Surrogate-model predictions

[surrogate r²SCAN+rVV10] Fm-3m TiC(100) on Fd-3m NdMg2(111): work of separation W_sep = 2.22 J/m²
[surrogate r²SCAN+rVV10] HfO2(110) (Pca2_1) covered by Ag2GeS3(100) (Cmc2_1): work of separation W_sep = 0.7 J/m²
[surrogate r²SCAN+rVV10] I4/mmm Gd2BiO2(103) on P-6m2 WC(10-10): work of separation W_sep = 1.77 J/m²
[surrogate r²SCAN+rVV10] InGaSb2(100) (P-4m2) [zincblende (110)] covered by VIr3(111) (Pm-3m) (remark: this method failed a lab check: work of separation): work of separation W_sep = 2.15 J/m²
[surrogate r²SCAN+rVV10] Mg(10-10) (P6_3/mmc) covered by Sn(101) (I4_1/amd): work of separation W_sep = 1.32 J/m²
[surrogate r²SCAN+rVV10] lithium niobate-type LiTaO3(10−10)/Pd(001) interface (remark: this method failed a lab check: a work of adhesion's change between two substrates): work of separation W_sep = 1.15 J/m²
[surrogate r²SCAN+rVV10] Ba(110) on LiCl(110) (rock salt structure) (remark: this method failed a lab check: a work of adhesion's change between two substrates): work of separation W_sep = 0.48 J/m²
[surrogate r²SCAN+rVV10] ZnSiAs2(110) (I-42d) covered by PaIr3(100) (Pm-3m) (remark: this method failed a lab check: work of separation): work of separation W_sep = 3.41 J/m²